orthorhombic ordered SrTe0.75S0.25 in Pmn21 by ML-r2SCAN meta-GGA (remark: without LO-TO splitting) => top optical phonon 205 cm-1